Machine-learning estimates, not calculations

formula, method, remark, W_sep [J m⁻²]
Sm₂O₂S(011̄1) [P3̄m1] on top of BaO(100) [Fm3̄m], ML-r2SCAN+rVV10, -, 0.88
Fd-3m Ge(111) on R-3m La2GeI2(0001), ML-r2SCAN+rVV10, -, 0.27
TiAlN₂(001) [P4/mmm] [rock salt (100)] on top of MgH₂(100) [P4₂/mnm], ML-r2SCAN+rVV10, this method failed a lab check: work of separation, 2.03
Mo(110) on NiGe(111) (MnP structure), ML-r2SCAN+rVV10, "this method has passed no lab check, and failed one on pairs that react", 4.13
R-3 CaSnO3(01-12) on Fm-3m SnF3(111), ML-r2SCAN+rVV10, -, 1.16
MoP(101̄0) [P6̄m2] on top of BeO(112̄0) [P6₃mc], ML-r2SCAN+rVV10, this method failed a lab check: work of separation, 0.46
HoHg(110) [Pm3̄m] on top of IrF₃(011̄2) [R3̄c], ML-r2SCAN+rVV10, this method failed a lab check: work of separation, 3.69
Cu(111) [Fm3̄m] on top of ScAlN₂(110) [Pmc2₁] [wurtzite (10-10)], ML-r2SCAN+rVV10, this method failed a lab check: work of separation, 1.86